Estimated by a model fitted to DFT

Calculations on a Fm-3m Co2FeAl (100)/I4/mcm Fe2B (101) stack with surrogate r2SCAN+rVV10 yield a work of separation of 3.74 J/m².